crystal  space group  case  method  remark  result
a-SiO2/a-HfO2 (oxide layer: 75% Nd + 25% Mo)  -  -  ML-DFT (r2SCAN)  a learned potential made the glass; this method failed a lab check; the HfO2 is largely crystalline  threshold voltage shift ΔVth -0.445 V
Pnma TiSi(110) on P-6m2 MoC(10-10)  -  -  ML-r2SCAN+rVV10  this method failed a lab check  work of separation W_sep 3.68 J m-2
P42/mnm CoF2(101) on P42/mnm TiO2(100)  -  -  ML-r2SCAN+rVV10  this method failed a lab check  work of separation W_sep 1.98 J m-2
monolayer ZrNCl on 1T-TaSe2  -  -  ML-r2SCAN+rVV10  -  unrelaxed work of separation W_sep 0.24 J m-2
Ca4Ag3Au  P4/mmm  neutral vacant Ag site, silver-rich environment  ML-DFT (r2SCAN)  -  ΔEf 0.61 eV
YHf6Zn6In11N13  P4/mmm  -  ML-DFT (r2SCAN)  -  ΔHf -0.78 eV per atom
amorphous Ta78Sc22 oxide  -  -  ML-r2SCAN+rVV10  a learned potential made the glass  energy of formation -3.18 eV per atom
Sc4SeS5  C2/m  -  ML-DFT (r2SCAN)  -  CBM effective mass 0.39 mₑ